# Surrogate-model predictions for known or invented materials (not simulated directly)

[ML-HSE06+SOC] GaP0.25Sb0.75/In0.5625Ga0.4375As0.3125P0.6875 on InP(001) (remark: this method failed a lab check): barrier height for holes going from the first layer to the second layer = 0.7 eV
[ML-HSE06+SOC] GaSb/In₀.₃₇₅Al₀.₅Ga₀.₁₂₅As₀.₉₃₇₅P₀.₀₆₂₅ heterostructure on GaAs(001) (remark: this method failed a lab check): barrier height for holes going from the first layer to the second layer = 1.3 eV
[ML-HSE06+SOC] AlAs/Al₀.₂₅Ga₀.₇₅As₀.₅Sb₀.₅ heterostructure on In₀.₂₅Ga₀.₇₅As(001) (remark: this method failed a lab check): barrier height for holes going from the first layer to the second layer = -1.0 eV
[ML-HSE06+SOC] AlSb₀.₅As₀.₅/Ga₀.₅In₀.₅As heterostructure on In₀.₇₅Al₀.₂₅As(001) (remark: this method failed a lab check): barrier height for holes going from the first layer to the second layer = -0.1 eV
[ML-HSE06+SOC] Ga₀.₅₆₂₅In₀.₄₃₇₅Sb/Ga₀.₅₆₂₅Al₀.₄₃₇₅Sb heterostructure on In₀.₄₃₇₅Al₀.₅₆₂₅Sb(001) (remark: this method failed a lab check): barrier height for holes going from the first layer to the second layer = 0.1 eV
[ML-HSE06+SOC] Si₀.₅₃₁₂₅Ge₀.₃₄₃₇₅Sn₀.₁₂₅/Si heterostructure on Si₀.₂₅Ge₀.₇₅(001) (remark: this method failed a lab check): barrier height for holes going from the first layer to the second layer = 0.4 eV
[ML-HSE06+SOC] Zn₀.₈₇₅Mg₀.₁₂₅Se₀.₉₃₇₅Te₀.₀₆₂₅/Ge heterostructure on GaAs(110) (remark: this method failed a lab check): barrier height for holes going from the first layer to the second layer = -1.5 eV
[ML-HSE06+SOC] In₀.₂₅Al₀.₄₃₇₅Ga₀.₃₁₂₅N/In₀.₀₆₂₅Al₀.₀₆₂₅Ga₀.₈₇₅N heterostructure on GaN(0001) (remark: this method failed a lab check): barrier height for holes going from the first layer to the second layer = 0.0 eV
[ML-HSE06+SOC] In₀.₆₂₅Ga₀.₃₇₅As₀.₁₈₇₅P₀.₈₁₂₅/Al₀.₈₇₅Ga₀.₁₂₅As₀.₄₃₇₅Sb₀.₅₆₂₅ heterostructure on InAs₀.₅P₀.₅(001) (remark: this method failed a lab check): barrier height for holes going from the first layer to the second layer = -0.2 eV
[ML-HSE06+SOC] AlAs0.875P0.125/In0.125Ga0.875As0.125Sb0.875 on InP(001) (remark: this method failed a lab check): barrier height for holes going from the first layer to the second layer = -1.3 eV
[ML-HSE06+SOC] Al₀.₇₅In₀.₂₅N/Ga₀.₈₁₂₅In₀.₁₈₇₅N heterostructure on In₀.₁₈₇₅Ga₀.₈₁₂₅N(0001) (remark: this method failed a lab check): barrier height for holes going from the first layer to the second layer = -0.3 eV
[ML-HSE06+SOC] In₀.₃₇₅Ga₀.₆₂₅As₀.₈₁₂₅Sb₀.₁₈₇₅/InAs heterostructure on In₀.₆₈₇₅Ga₀.₃₁₂₅As(001) (remark: this method failed a lab check): barrier height for holes going from the first layer to the second layer = 0.1 eV
[ML-HSE06+SOC] Ga₀.₈₇₅In₀.₁₂₅Sb/Al₀.₄₃₇₅Ga₀.₅₆₂₅As₀.₅Sb₀.₅ heterostructure on In₀.₉₃₇₅Al₀.₀₆₂₅As(001) (remark: this method failed a lab check): barrier height for holes going from the first layer to the second layer = 0.5 eV
[ML-HSE06+SOC] AlSb₀.₄₃₇₅As₀.₅₆₂₅/MgTe₀.₀₆₂₅Se₀.₉₃₇₅ heterostructure on InP(001) (remark: this method failed a lab check): barrier height for holes going from the first layer to the second layer = 1.7 eV
[ML-HSE06+SOC] Ga₀.₅₆₂₅Al₀.₄₃₇₅Sb/Mg₀.₂₅Zn₀.₇₅Se heterostructure on InP(001) (remark: this method failed a lab check): barrier height for holes going from the first layer to the second layer = 1.8 eV
[ML-HSE06+SOC] Hg0.5Cd0.5Se/CdS0.4375Se0.1875Te0.375 on ZnTe(001) (remark: this method failed a lab check): barrier height for holes going from the first layer to the second layer = -0.1 eV
[ML-HSE06+SOC] AlAs/In₀.₅₆₂₅Ga₀.₄₃₇₅As₀.₃₁₂₅P₀.₆₈₇₅ heterostructure on GaAs(001) (remark: this method failed a lab check): barrier height for holes going from the first layer to the second layer = -0.3 eV
[ML-HSE06+SOC] Ga₀.₅₆₂₅Al₀.₄₃₇₅As/Ga₀.₈₁₂₅In₀.₁₈₇₅As heterostructure on GaP(001) (remark: this method failed a lab check): barrier height for holes going from the first layer to the second layer = -0.3 eV
[ML-HSE06+SOC] In₀.₃₁₂₅Ga₀.₆₈₇₅As₀.₅Sb₀.₅/Al₀.₂₅Ga₀.₇₅As₀.₃₇₅P₀.₆₂₅ heterostructure on AlP₀.₅₆₂₅Sb₀.₄₃₇₅(001) (remark: this method failed a lab check): barrier height for holes going from the first layer to the second layer = 0.8 eV
[ML-HSE06+SOC] In₀.₃₇₅Ga₀.₆₂₅As₀.₈₁₂₅Sb₀.₁₈₇₅/Ga₀.₅₆₂₅Al₀.₄₃₇₅Sb heterostructure on InP(001) (remark: this method failed a lab check): barrier height for holes going from the first layer to the second layer = -0.4 eV
[ML-HSE06+SOC] Al₀.₉₃₇₅In₀.₀₆₂₅Sb/Ga₀.₄₃₇₅Al₀.₅₆₂₅Sb heterostructure on In₀.₁₂₅Al₀.₈₇₅Sb(001) (remark: this method failed a lab check): barrier height for holes going from the first layer to the second layer = -0.2 eV
[ML-HSE06+SOC] In0.8125Al0.1875Sb/In0.375Al0.625As0.3125Sb0.6875 on Al0.0625Ga0.9375Sb(001) (remark: this method failed a lab check): barrier height for holes going from the first layer to the second layer = 0.6 eV
[ML-HSE06+SOC] In0.8125Al0.1875As/In0.75Al0.25As0.75Sb0.25 on InAs(001) (remark: this method failed a lab check): barrier height for holes going from the first layer to the second layer = -0.2 eV
[ML-HSE06+SOC] Cd0.1875Mg0.8125S/GaAs0.625P0.375 on GaAs(001) (remark: this method failed a lab check): barrier height for holes going from the first layer to the second layer = -2.1 eV
[ML-HSE06+SOC] MgSe/Ga₀.₈₁₂₅In₀.₁₈₇₅As heterostructure on InP(001) (remark: this method failed a lab check): barrier height for holes going from the first layer to the second layer = -1.9 eV
[ML-HSE06+SOC] In₀.₆₈₇₅Ga₀.₃₁₂₅As₀.₀₆₂₅P₀.₇₅Sb₀.₁₈₇₅/Ga₀.₅₆₂₅In₀.₄₃₇₅P heterostructure on InP(110) (remark: this method failed a lab check): barrier height for holes going from the first layer to the second layer = 0.2 eV
[ML-HSE06+SOC] Al₀.₇₅Ga₀.₂₅As₀.₂₅Sb₀.₇₅/Al₀.₄₃₇₅In₀.₅₆₂₅Sb heterostructure on In₀.₂₅Al₀.₇₅Sb(001) (remark: this method failed a lab check): barrier height for holes going from the first layer to the second layer = -0.2 eV
[ML-HSE06+SOC] GaAs/Al₀.₂₅Ga₀.₇₅As₀.₅₆₂₅Sb₀.₄₃₇₅ heterostructure on InP(001) (remark: this method failed a lab check): barrier height for holes going from the first layer to the second layer = -0.1 eV
[ML-HSE06+SOC] ZnSe/Hg0.375Zn0.625S0.6875Se0.3125 on Zn0.25Mg0.75S(001) (remark: this method failed a lab check): barrier height for holes going from the first layer to the second layer = 0.1 eV
[ML-HSE06+SOC] InP₀.₉₃₇₅As₀.₀₆₂₅/In₀.₈₁₂₅Al₀.₁₈₇₅As₀.₀₆₂₅P₀.₉₃₇₅ heterostructure on In₀.₃₇₅Ga₀.₆₂₅As(001) (remark: this method failed a lab check): barrier height for holes going from the first layer to the second layer = 0.1 eV
[ML-HSE06+SOC] Al₀.₄₃₇₅In₀.₅₆₂₅As/In₀.₃₁₂₅Al₀.₁₂₅Ga₀.₅₆₂₅Sb heterostructure on InP(001) (remark: this method failed a lab check): barrier height for holes going from the first layer to the second layer = -1.2 eV
[ML-HSE06+SOC] In0.375Ga0.625As0.5625Sb0.4375/In0.1875Al0.8125As0.6875Sb0.3125 on GaSb(110) (remark: this method failed a lab check): barrier height for holes going from the first layer to the second layer = 0.3 eV